ML estimates for real and hypothetical materials (not calculations).

Zn$_{35}$MoAu$_{36}$ [P3m1] by ML-r²SCAN => largest atomic moment 2.06 μB
Ag2CoScO4 [P21] by ML-HSE06 => largest atomic moment 2.66 μB